Machine-learning estimates, not calculations

With surrogate r2SCAN+rVV10, we obtain for TmIn3(110) deposited on MgMoN2(0001) (remark: this method failed a lab check: work of separation) a separation work of 1.89 J m-2. Calculations on Li(110) deposited on BaZnF4(010) with surrogate r2SCAN+rVV10 (remark: this method failed a lab check: work of separation) yield a separation work of 0.76 J m-2. With surrogate r2SCAN+rVV10, we obtain for YB6(111) deposited on Pt3Ge(101) a separation work of 3.44 J m-2. Calculations on TiTc(110) deposited on Co2Si(101) with surrogate r2SCAN+rVV10 yield a separation work of 4.97 J m-2. Calculations on P42/mnm TaO2(100) on I-4 Ti3Ge(110) with surrogate r2SCAN+rVV10 yield a separation work of 2.2 J m-2. Calculations on LaCuO2(11-20) deposited on BaHCl(001) with surrogate r2SCAN+rVV10 yield a separation work of 0.35 J m-2. Calculations on GaF3(01-12) deposited on MgSb2O6(101) with surrogate r2SCAN+rVV10 yield a separation work of 1.16 J m-2. Calculations on R-3m GaGeTe(0001) on R-3m TlBiS2(0001) with surrogate r2SCAN+rVV10 yield a separation work of 0.22 J m-2. With surrogate r2SCAN+rVV10, we obtain for P-6m2 NbN(10-10) on P63/mmc ScTe(10-11) a separation work of 2.14 J m-2. With surrogate r2SCAN+rVV10, we obtain for Y2BiO2(001) deposited on Ba2HfS4(101) (remark: this method failed a lab check: work of separation) a separation work of 1.46 J m-2. With surrogate r2SCAN+rVV10, we obtain for Fd-3m ZrMo2(111) on Pm-3m TbMg(111) a separation work of 3.67 J m-2. Calculations on Pd2Si(10-10) deposited on MgGeAs2(110) with surrogate r2SCAN+rVV10 (remark: this method failed a lab check: work of separation) yield a separation work of 1.67 J m-2. With surrogate r2SCAN+rVV10, we obtain for Ni3N(11-21) deposited on Ag3Sn(021) a separation work of 2.43 J m-2. Calculations on the interface between In(101) and SiC(10−10) (4H type) with surrogate r2SCAN+rVV10 (remark: this method failed its lab check) yield an ideal work of separation (W_sep) of 2.12 J m-2. Calculations on P-3m1 SnS2(0001) on P4/nmm SnO(001) with surrogate r2SCAN+rVV10 yield a separation work of 0.25 J m-2. With surrogate r2SCAN+rVV10, we obtain for NbGe2(10-10) deposited on Tl(10-11) a separation work of 1.43 J m-2.